A fitted model's guesses for known or invented materials (not calculations)

| crystal | symmetry | method | bulk modulus [GPa] |
|---|---|---|---|
| Nb3Ir2 | Cmmm | ML-DFT-PBEsol | 262 |